Surrogate-model predictions

According to estimated HSE06, the 1NN complex of a single S atom replacing O with O occupying one Ga site in monoclinic Ga2O3 has an association energy for O_Ga(+2) + S_O(+2) → O_Ga–S_O(+4) of 2.3 eV.
At the ML-predicted HSE06 level, a complex of a Sc atom occupying a B site and a Si atom occupying a N site in bulk hexagonal BN shows a defect-pair binding energy for Sc_B(0) + Si_N(+2) → Sc_B–Si_N(+2) of 2.04 eV.
According to ML-estimated HSE06, a nearest-neighbor pair of Ta replacing a Sn atom and Be in place of one Sn atom in rutile SnO2 (space group P42/mnm) has a binding energy (Fermi level at mid-gap) of 1.29 eV.
At the ML-estimated HSE06 level, Al on the W site paired with Sb substituting for W in 2H-WSe2 shows a binding energy for Al_W(0) + Sb_W(-1) → Al_W–Sb_W(-1) of 0.22 eV.
According to ML-estimated HSE06, a complex of a Co atom at an interstitial site and an extra, interstitial N atom in litharge-type SnO has a binding energy for E_F pinned at the valence band's top of 0.57 eV.
According to surrogate HSE06, a nearest-neighbor pair of a Zr atom occupying a Cu site and Na on the Cu site in cuprite (Cu2O) has a binding energy of the complex formed via Na_Cu(0) + Zr_Cu(+1) → Na_Cu–Zr_Cu(+1) of 0.24 eV.
According to surrogate HSE06, O at a S site next to Y replacing a Mo atom in 2H-MoS2 (space group P63/mmc) has a pair binding energy for a Fermi level at the conduction band's bottom of 0.7 eV.
At the estimated HSE06 level, the 1NN complex of the Fe-on-La substitution with the Be_La substitutional defect in A-type La2O3 shows an association energy for Be_La(0) + Fe_La(0) → Be_La–Fe_La(0) of 0.51 eV.
According to ML-HSE06, the first-neighbour pair formed by substitutional S on the Sb site and N at an interstitial site in zinc-blende GaSb (space group F-43m) has a pair binding energy (S_Sb(+1) + N_i(-1) → S_Sb–N_i(0)) of 0.95 eV.
At the surrogate HSE06 level, the Al_Hf-B_Hf pair in monoclinic HfO2 (space group P21/c) shows an energy lowering upon pairing, Al_Hf(0) + B_Hf(+1) → Al_Hf–B_Hf(+1) of 1.5 eV.
According to ML-HSE06, the Mg_Sc-V_Sc pair in bixbyite Sc2O3 has a reaction energy gain for Mg_Sc(-1) + v_Sc(+1) → Mg_Sc–v_Sc(0) of 0.87 eV.
According to estimated HSE06, Cl in place of one C atom paired with a Li_i interstitial in 4H-SiC (space group P63mc) has a complex binding energy for total charge 0 of 1.47 eV.
At the ML-HSE06 level, Sb on W's site next to Ta on W's site in 2H-WS2 (space group P63/mmc) shows a binding energy (positive if they attract) (Sb_W(-1) + Ta_W(-1) + h⁺ → Sb_W–Ta_W(-1)) of -0.22 eV.
At the ML-HSE06 level, a nearest-neighbor pair of substitutional Sn on the Al sublattice and Hf on the Al site in α-Al2O3 shows a complex binding energy for total charge 0 of 1.55 eV.
According to surrogate HSE06, a nearest-neighbor pair of Re at a Hf site and La on the Hf site in zircon-type HfSiO4 has a stabilization energy of the pair in La_Hf(-1) + Re_Hf(-1) → La_Hf–Re_Hf(-2) of -0.08 eV.
At the estimated HSE06 level, N on Si's site next to Pd on Si's site in silicon shows a fixed-charge binding energy for N_Si(+1) + Pd_Si(0) → N_Si–Pd_Si(+1) of 1.5 eV.
At the ML-estimated HSE06 level, a C atom at an interstitial site beside Si replacing an Al atom in wurtzite AlN shows a neutral binding energy of 3.17 eV.
According to estimated DFT-HSE06, Al on Ti's site next to interstitial vanadium (V, which isn't a vacancy) in anatase TiO2 (space group I41/amd) has a binding energy (positive if they attract) (Al_Ti(-1) + vanadium_i(+1) → Al_Ti–vanadium_i(0)) of 0.36 eV.
According to ML-estimated HSE06, the O monovacancy immediately neighbouring the Ni_i defect in bixbyite In2O3 has a stabilization energy of the pair in v_O(+2) + Ni_i(+2) → v_O–Ni_i(+4) of -1.34 eV.
At the ML-HSE06 level, a nearest-neighbor pair of a Ca vacancy and Sr substituting for Ca in fluorite CaF2 shows a binding energy (positive if they attract) (Fermi level at the conduction band's bottom) of 0.13 eV.
According to ML-estimated HSE06, Ag substituting for Al paired with Ni at an interstitial site at nearest-neighbour distance in zinc-blende AlAs has a complex binding energy, Ag_Al(-1) + Ni_i(0) → Ag_Al–Ni_i(-1) of 0.67 eV.
At the estimated HSE06 level, Ag on C's site next to P on C's site in cubic diamond (C) shows a fixed-charge binding energy (q = +1) of 0.71 eV.
At the surrogate HSE06 level, Be in place of one Si atom next to P replacing a Si atom in α-quartz SiO2 (space group P3221) shows a pair binding energy at total charge 0 of 1.54 eV.
According to surrogate HSE06, a single Zn atom replacing Zr directly beside the F_O substitutional defect in monoclinic ZrO2 (space group P21/c) has a charge-conserving binding energy for F_O(+1) + Zn_Zr(0) → F_O–Zn_Zr(+1) of 0.45 eV.
At the surrogate DFT-HSE06 level, interstitial Li next to interstitial vanadium (V, which isn't a vacancy) in zinc-blende GaAs (space group F-43m) shows a pair binding energy (Li_i^• + vanadium_i^× → (Li_i–vanadium_i)^•, positive means attraction) of 0.23 eV.
At the ML-predicted HSE06 level, the Ca_Cd-Zn_Cd complex in sphalerite-type CdTe shows a charge-neutral pair binding energy of 0.06 eV.
At the ML-estimated HSE06 level, a single Ta atom replacing Ga directly beside Te substituting for P in zinc-blende GaP shows a binding energy, neutral complex from neutral partners of 0.82 eV.
According to ML-estimated HSE06, the Ga_O-Te_O pair in rock-salt MgO has a binding energy associated with Ga_O(+3) + Te_O(+2) → Ga_O–Te_O(+5) of 1.12 eV.
According to estimated HSE06, a complex of bromine on the oxygen site and a F_O substitution in rutile GeO2 has a reaction energy gain for Br_O(+1) + F_O(+1) → Br_O–F_O(+2) of -0.12 eV.
At the ML-predicted HSE06 level, the 1NN complex of the C-on-Hf substitution with one Be atom in an interstitial position in Hf0.5Zr0.5O2 in hafnia's polar orthorhombic form, with Hf and Zr in alternate (001) planes shows a binding energy of the +2 complex of 1.83 eV.
At the estimated HSE06 level, O on the N site next to Re replacing a Si atom in Si2N2O (space group Cmc21) shows a binding energy (positive if they attract) (between neutral defects) of 2.31 eV.
According to ML-estimated HSE06, C on the O sublattice and one B atom in place of a host Be atom on neighbouring sites in wurtzite BeO has a neutral-state association energy of 6.41 eV.